Output of a DFT surrogate (not first-principles results):

| Compound | Space group | Functional | Result |
|---|---|---|---|
| ScMgCu2Si2 | P-3m1 | ML-DFT (r2SCAN) | λ at the reflectance dip 546 nm |
| SrCu(SO4)2 | C2/m | ML-r²SCAN+U shifted to the HSE06 gap | ideal solar cell efficiency η (thickness L = 0.5 μm, direct absorption) 0.1 % |